Estimates for ideal, clean interfaces

TiSb₂(112) on CoSi(111) / ML-estimated r2SCAN+rVV10 / interface separation energy: 2.49 J/m^2
Sr(10-10) on VNi₃(112) / ML-estimated r2SCAN+rVV10 / interface separation energy: 2.28 J/m^2
MgGeN₂(100) on TiS₃(001) / ML-estimated r2SCAN+rVV10 / interface separation energy: 0.58 J/m^2
Pa-3 PdAs2(100) on Pm-3m ThRh3(100) / ML-estimated r2SCAN+rVV10 / interface separation energy: 4.03 J/m^2
Mo₂C(010) on YZn(110) / ML-estimated r2SCAN+rVV10 / interface separation energy: 3.74 J/m^2
α-W(110) on ErNiSb(110) / ML-estimated r2SCAN+rVV10 (remark: this method failed a lab check: work of separation) / interface separation energy: 3.57 J/m^2
P-31m Ta2N(0001) on P63/mmc WB2(0001) / ML-estimated r2SCAN+rVV10 / interface separation energy: 7.28 J/m^2
Pm-3m TiIr3(110) on P63/mmc NiSb(10-11) / ML-estimated r2SCAN+rVV10 / interface separation energy: 3.75 J/m^2
AlF₃(10-14) on Ca₃BiN(110) / ML-estimated r2SCAN+rVV10 / interface separation energy: 0.96 J/m^2
Fe(110) on LaLuO₃(100) / ML-estimated r2SCAN+rVV10 (remark: this method failed a lab check: work of separation) / interface separation energy: 1.74 J/m^2
Li(100) on Pt₂Si(101) / ML-estimated r2SCAN+rVV10 / interface separation energy: 2.8 J/m^2
Sm(0001) on Hf(0001) / ML-estimated r2SCAN+rVV10 / interface separation energy: 2.86 J/m^2
Fm-3m BaS(100) on R-3m RbErO2(0001) / ML-estimated r2SCAN+rVV10 / interface separation energy: 0.16 J/m^2
CuAu(001) on MgGeAs₂(001) / ML-estimated r2SCAN+rVV10 (remark: this method failed a lab check: work of separation) / interface separation energy: 2.2 J/m^2
ZnGa₂Se₄(100) on AlInP₂(001) [zincblende (100)] / ML-estimated r2SCAN+rVV10 / interface separation energy: 0.38 J/m^2
LiBr(110) on La₂TiO₅(001) / ML-estimated r2SCAN+rVV10 / interface separation energy: 0.94 J/m^2